Estimates from a network trained on simulations for possibly hypothetical materials (not first-principles results)

ML-r2SCAN+rVV10 run on LiSrLaS3 (space group Pnma), at 300 K finished: lattice thermal conductivity along the c axis = 1.87 W/m-K
ML-r2SCAN run on Th2Fe2C3 (space group C2/m) finished: max. atomic moment = 1.94 Bohr magnetons
ML-r2SCAN run on RaCdCsF5 (space group Imma) finished: energy separation to the next conduction band = 1.99 eV
ML-r2SCAN run on CrW3Si4 (space group Amm2) finished: P(E_F) = -1 %
ML-r2SCAN run on Y2Ni3AgZn4 (space group P-4m2) finished: ε_2 at 5 eV excluding the intraband (Drude) term = 4.70
ML-r2SCAN + spin-orbit coupling run on Li12Na2KRbGe4O16 (space group I4/m) finished: spin-splitting coefficient α for conduction electrons = 0.0000 eV Å
ML-r2SCAN+rVV10 shifted to the HSE06 gap run on K2Sn2O3 (space group C2/c) finished: photovoltaic efficiency limit of a 0.5 μm film from direct optical transitions = 18.2 %
ML-r2SCAN run on Mg4NbGePd16 (space group C2/m) finished: R(633 nm) = 63.1 %
ML-r2SCAN+rVV10 run on TiAu2CuSe4 (space group R-3m) finished: ε_2 at 2 eV excluding the intraband (Drude) term = 8.8
ML-r2SCAN run on AuLaSe2 (space group P-42_1m) finished: heat of formation with spin-orbit effects included = -1.39 eV/atom
ML-r2SCAN run on V2TmRb3O8 (space group P-3m1) finished: θ_D = 323 K
ML-r2SCAN run on PtPd3Ga6In2Nb4 (space group Fmm2) finished: ε_2 at 5 eV excluding the intraband (Drude) term = 11.4